Surrogate-model predictions

formula; functional; remark; interfacial work of separation [J/m^2]
trigonal TiSe2(0001)/cubic AlSb(110) junction; estimated r²SCAN+rVV10; this method failed a lab check: work of separation; 0.31